Surrogate-model predictions

surrogate HSE06 gives the Be(Hf)-Y(Hf) complex in HfO₂ [Pca2₁] (remark: shallow levels aren't counted) a transition level ε(−1/−3) measured down from the CBM of 4.21 eV.
ML-HSE06 gives the Be(Ga)-Gaᵢ complex in wurtzite GaN [P6₃mc] a complex binding energy (energy released on pairing) for neutral defects of 5.09 eV.
ML-estimated HSE06 gives Ti on Ga's site next to interstitial F in beta-Ga2O3 [C2/m] (remark: shallow levels aren't counted) an acceptor ionization energy (0/−1) of 4.05 eV.
ML-estimated HSE06 predicts that the Si(N)-Sn(Al) complex in wurtzite AlN [P6₃mc] (remark: shallow levels aren't counted) has a transition level ε(+1/0) measured from the VBM of 1.77 eV.
ML-predicted HSE06 predicts that Al on In's site next to interstitial P in zinc-blende InP [F-43m] has a complex binding energy (energy released on pairing) for Al(In)× + Pᵢ′ -> (Al(In)-Pᵢ)′ of 0.47 eV.
estimated HSE06 predicts that the Al(Ti)-Mo(Ti) complex in antiferrodistortive SrTiO₃ (remark: shallow levels aren't counted) has a transition level ε(+3/+1) measured from the VBM of 0.31 eV.
surrogate HSE06 gives the C(Al)-Alᵢ complex in α-Al₂O₃ (remark: shallow levels aren't counted) a transition level ε(+2/0) measured from the VBM of 4.95 eV.
surrogate HSE06 gives the Bi(C)-La(C) complex in diamond (C) a complex binding energy (energy released on pairing) for p-type limit, EF = Ev of 2.24 eV.
estimated HSE06 gives the F(Si)-Te(Si) complex in diamond cubic Si (remark: shallow levels aren't counted) a transition level ε(0/−1) measured down from the CBM of 0.09 eV.
ML-predicted r2SCAN gives vacancy-mediated germanium diffusion on the beryllium sublattice in wurtzite BeO [P6₃mc] (neutral) a migration barrier of 2.37 eV.
ML-estimated HSE06 gives diffusion of interstitial phosphorus in α-quartz SiO₂ [P3₂21] (+3 charge state) a migration barrier of 1.22 eV.
surrogate HSE06 predicts that the As(O)-Be(Mg) complex in periclase (MgO) (remark: shallow levels aren't counted) has a transition level ε(+3/+1) measured from the VBM of 1.54 eV.
ML-estimated HSE06 predicts that the F(Ge)-P(Ge) complex in Ge-I has a complex binding energy (energy released on pairing) for F(Ge)′ + P(Ge)• -> (F(Ge)-P(Ge))× of 1.27 eV.
surrogate HSE06 gives C on N's site next to Na on Si's site in Si2N2O [Cmc21] a complex binding energy (energy released on pairing) for C(N)× + Na(Si)• -> (C(N)-Na(Si))• of 1.91 eV.
ML-HSE06 predicts that the I(N)-Si(N) complex in beta-Si₃N₄ has a complex binding energy (energy released on pairing) for neutral defects of 1.83 eV.
ML-HSE06 predicts that the Be(Zn)-Cl(Te) complex in zinc-blende ZnTe has a complex binding energy (energy released on pairing) for Be(Zn)× + Cl(Te)• -> (Be(Zn)-Cl(Te))• of 0.15 eV.
estimated HSE06 gives the Ag(Sn)-V(Sn) complex in α-SnO a complex binding energy (energy released on pairing) for neutral defects of 1.07 eV.
estimated r2SCAN predicts that vacancy-mediated gallium diffusion on the germanium sublattice in rutile GeO₂ [P4₂/mnm] (-5 charge state) has a migration barrier of 2.53 eV.
ML-predicted HSE06 gives the In(Ga)-Cᵢ complex in ZB GaAs (remark: shallow levels aren't counted) a transition level ε(+1/0) measured from the VBM of 0.25 eV.
ML-r2SCAN gives diffusion of interstitial tantalum in ordered ferroelectric Hf₀.₅Zr₀.₅O₂ [Pc] (+2 charge state) a migration barrier of 2.32 eV.
ML-estimated HSE06 gives the O(C)-Cuᵢ complex in 4H-SiC (remark: shallow levels aren't counted) a transition level ε(+1/0) measured from the VBM of 2.73 eV.
estimated r2SCAN gives diffusion of interstitial ruthenium in rutile TiO₂ [P4₂/mnm] (+3 charge state) a migration barrier of 2.16 eV.
estimated HSE06 predicts that the Al(Ga)-Be(Ga) complex in GaSb-I has a complex binding energy (energy released on pairing) for Al(Ga)× + Be(Ga)′ -> (Al(Ga)-Be(Ga))′ of -0.02 eV.
estimated HSE06 gives the In(Zr)-Ti(Zr) complex in m-ZrO₂ a complex binding energy (energy released on pairing) for In(Zr)′ + Ti(Zr)× -> (In(Zr)-Ti(Zr))′ of 0.14 eV.